A fitted model's guesses

GaNi₄Ge₃ (Cm)
functional: ML-r2SCAN+rVV10
predicted energy gap: 0.00 eV

K2SeI6 (P4/mnc), interstitial I
functional: ML-r2SCAN+rVV10 with HSE06 band edges
remark: further charges may be stable
(+/0) donor level above the valence band: 1.27 eV